ML-r2SCAN gives tetragonal LaAu2InHf [P4/nmm] an elastic stiffness C33 of 134 GPa. ML-r2SCAN predicts that Si13N2 [R3m] has a F_vib(100 K) of 67.8 meV per atom.